| formula | space group | case | functional | remark | result |
|---|---|---|---|---|---|
| Ni₁₉Er₃B₁₀ | C2/m | - | ML-r²SCAN | - | room-temperature resistivity 45.8 μΩ cm |
| dibismuth tritelluride | I4₁md | - | ML-r2SCAN and r2SCAN+rVV10 | - | static dielectric constant 74 |
| melt-quenched amorphous B₀.₆₂Ti₀.₁₆Bi₀.₁₄Hf₀.₀₈O₁.₆₂ | - | - | ML-r²SCAN | a learned potential made the glass | static relative permittivity 10.1 |
| Ga₂Mg₅Te₄S₄ | C2 | - | ML-HSE06 | - | predicted bandgap 2.88 eV |
| C₁₂H₁₄AgF₆N₆Sb | C2/c | - | ML-r2SCAN+rVV10 | - | effective mass (holes) 5.7 m₀ |
| Al₀.₂₅Ga₀.₇₅As₀.₉₃₇₅P₀.₀₆₂₅/ZnSTe (Te content 75%) interface, coherently strained to (001)-oriented Al₀.₆₈₇₅Ga₀.₃₁₂₅P | - | - | ML-HSE06 + spin-orbit coupling | this method failed a lab check | valence band lineup (Al₀.₂₅Ga₀.₇₅As₀.₉₃₇₅P₀.₀₆₂₅ measured from ZnS₀.₂₅Te₀.₇₅) -0.22 eV |
| RhSn₂/H-terminated diamond (001) metal-semiconductor junction | - | - | ML-r2SCAN with HSE06 band edges | this method failed a lab check | electron injection barrier 4.91 eV |
| ReNb₆Sr₂CO₁₉ | P2₁ | - | ML-r²SCAN | - | formation energy from the elements -2.79 eV/atom |
| Mo₂Nb₂NdNaO₁₃ | Cm | - | ML-r²SCAN | - | average electron effective mass 1.97 m₀ |
| La2HfCo | Pnma | - | ML-r²SCAN | - | formation energy from the elements 0.01 eV/atom |
| GaRa₂BaO₄F | I4/mcm | - | ML-r²SCAN | - | high-frequency dielectric constant 3.65 |
| V₃Zn₄Ni₂₄CuO₃₂ | Immm | - | ML-r2SCAN+U | - | formation energy from the elements -1.40 eV/atom |
| TiPt3 on 6H-SiC(0001) | - | - | ML-r2SCAN with HSE06 band edges | this method failed a lab check | electron injection barrier 1.64 eV |
| BiNbO4 | P-1 | F on O's site, in the growth that favours it most | ML-r2SCAN with HSE06 band edges | further charges may be stable | midgap formation energy -0.34 eV |
| β-NaFeO2-structured LiGaO₂ (100)/CuAu (101) interface | - | - | ML-r2SCAN+rVV10 with HSE06 band edges | - | electron injection barrier 2.14 eV |
| NaSb₂RuBr₂O₄ | P2₁ | - | ML-r²SCAN | - | effective mass (holes) 6.3 m₀ |